{"compound": "Nb3C2", "space_group": "C2/m, monoclinic", "system": "neutral V_C, μ_C at the C-rich limit", "method": "ML-DFT-r2SCAN", "formation energy [eV]": 1.77}
{"compound": "Zn2CoGe2Pd", "space_group": "P4mm", "system": "neutral Ge vacancy, Ge-rich", "method": "ML-DFT-r2SCAN", "formation energy [eV]": 1.08}
{"compound": "SrCaPd2O6", "space_group": "Pmn21, orthorhombic", "system": "neutral V_O, μ_O at the O-rich limit", "method": "ML-DFT-r2SCAN", "formation energy [eV]": 1.51}
{"compound": "Ag24CAs7HS31", "space_group": "Cm", "system": "neutral Ag vacancy, Ag-rich", "method": "ML-r²SCAN+rVV10", "formation energy [eV]": 0.45}
{"compound": "YNbTeO5(TeO3)", "space_group": "Pca21", "system": "neutral O vacancy, O-rich", "method": "ML-r²SCAN+rVV10", "formation energy [eV]": 3.17}
{"compound": "Nb2TaTe", "space_group": "I4/mmm, tetragonal", "system": "neutral V_Nb, μ_Nb at the Nb-rich limit", "method": "ML-DFT-r2SCAN", "formation energy [eV]": 1.61}
{"compound": "Cu2ZnPbSe4", "space_group": "I-4, tetragonal", "system": "neutral V_Se, μ_Se at the Se-rich limit", "method": "ML-DFT-r2SCAN", "formation energy [eV]": 1.49}
{"compound": "Sc4PtTe", "space_group": "Pnma, orthorhombic", "system": "neutral V_Pt, μ_Pt at the Pt-rich limit", "method": "ML-DFT-r2SCAN", "formation energy [eV]": 3.99}
{"compound": "Zn3TeI4", "space_group": "I-4m2, tetragonal", "system": "neutral V_Zn, μ_Zn at the Zn-rich limit", "method": "ML-r²SCAN+rVV10", "formation energy [eV]": 2.32}
{"compound": "Gd4MgTi3O12", "space_group": "P-1, triclinic", "system": "neutral V_O, μ_O at the O-rich limit", "method": "ML-DFT-r2SCAN", "formation energy [eV]": 6.55}
{"compound": "BaSrTeSeO8", "space_group": "I41/a, tetragonal", "system": "neutral V_Sr, μ_Sr at the Sr-rich limit", "method": "ML-DFT-r2SCAN", "formation energy [eV]": 12.09}
{"compound": "PdMo3Sc4O14", "space_group": "R-3m, rhombohedral", "system": "neutral V_O, μ_O at the O-rich limit", "method": "ML-DFT-PBEsol", "formation energy [eV]": 3.27}
{"compound": "Ba4RuRe2O12", "space_group": "R-3m, rhombohedral", "system": "neutral V_Re, μ_Re at the Re-rich limit", "method": "ML-DFT-r2SCAN", "formation energy [eV]": 5.15}
{"compound": "SrCoTi2O6", "space_group": "C2/c, monoclinic", "system": "neutral V_O, μ_O at the O-rich limit", "method": "ML-r²SCAN+U", "formation energy [eV]": 5.87}
{"compound": "GeV4Se8", "space_group": "Imm2, orthorhombic", "system": "neutral Vac_Se, μ_Se at the Se-rich limit", "method": "ML-DFT-r2SCAN", "formation energy [eV]": 1.81}
{"compound": "BaOsS3", "space_group": "P63/mmc, hexagonal", "system": "neutral V_S, μ_S at the S-rich limit", "method": "ML-r²SCAN+rVV10", "formation energy [eV]": 1.97}
{"compound": "CaCuScTe2S", "space_group": "Cmcm, orthorhombic", "system": "neutral V_S, μ_S at the S-rich limit", "method": "ML-DFT-r2SCAN", "formation energy [eV]": 4.03}
{"compound": "CaAl2S3", "space_group": "C2/m, monoclinic", "system": "neutral V_S, μ_S at the S-rich limit", "method": "ML-DFT-r2SCAN", "formation energy [eV]": 3.92}
{"compound": "TiVW2", "space_group": "Fm-3m, cubic", "system": "neutral Vac_Ti, μ_Ti at the Ti-rich limit", "method": "ML-DFT-r2SCAN", "formation energy [eV]": 2.95}
{"compound": "Mn3Ga", "space_group": "Pm-3n, cubic", "system": "neutral V_Mn, μ_Mn at the Mn-rich limit", "method": "ML-DFT-r2SCAN", "formation energy [eV]": 1.15}
{"compound": "Ni2AlFe", "space_group": "P63/mmc", "system": "neutral Fe vacancy, Fe-rich", "method": "ML-DFT-r2SCAN", "formation energy [eV]": 1.27}
{"compound": "NiZrSnO6", "space_group": "P-1", "system": "neutral O vacancy, O-rich", "method": "ML-r²SCAN+U", "formation energy [eV]": 1.38}
{"compound": "Zr3PdGa3", "space_group": "C2/m, monoclinic", "system": "neutral V_Zr, μ_Zr at the Zr-rich limit", "method": "ML-DFT-r2SCAN", "formation energy [eV]": 3.20}
{"compound": "RuPt2Al4", "space_group": "R-3m, rhombohedral", "system": "neutral V_Pt, μ_Pt at the Pt-rich limit", "method": "ML-DFT-r2SCAN", "formation energy [eV]": 3.31}
{"compound": "FeGa7(ScAs4O16)(AsO4)5", "space_group": "P1, triclinic", "system": "neutral V_O, μ_O at the O-rich limit", "method": "ML-r²SCAN+U", "formation energy [eV]": 2.43}
{"compound": "BaSr23Ca8O32", "space_group": "P4/mmm, tetragonal", "system": "neutral V_O, μ_O at the O-rich limit", "method": "ML-DFT-r2SCAN", "formation energy [eV]": 6.66}
{"compound": "La3Sc2Mg3", "space_group": "Immm, orthorhombic", "system": "neutral V_La, μ_La at the La-rich limit", "method": "ML-DFT-r2SCAN", "formation energy [eV]": 1.68}
{"compound": "NbNi3Al9", "space_group": "R32, rhombohedral", "system": "neutral V_Ni, μ_Ni at the Ni-rich limit", "method": "ML-DFT-r2SCAN", "formation energy [eV]": 2.63}
{"compound": "Ti3Sn3N4O6", "space_group": "Pm, monoclinic", "system": "neutral V_O, μ_O at the O-rich limit", "method": "ML-DFT-r2SCAN", "formation energy [eV]": 3.62}
{"compound": "C9H8Cl2O", "space_group": "P-1, triclinic", "system": "neutral V_O, μ_O at the O-rich limit", "method": "ML-r²SCAN+rVV10", "formation energy [eV]": 2.86}
{"compound": "Mg3WO6", "space_group": "I-4m2", "system": "neutral O vacancy, O-rich", "method": "ML-DFT-r2SCAN", "formation energy [eV]": 5.16}
{"compound": "Sr2DyCu2O7", "space_group": "I4/mmm, tetragonal", "system": "neutral V_O, μ_O at the O-rich limit", "method": "ML-DFT-r2SCAN", "formation energy [eV]": 0.23}